A fitted model's guesses for materials that may not exist (not calculations)

[ML-HSE06] NiPdO₃ (space group No. 148): high-frequency dielectric constant = 7.7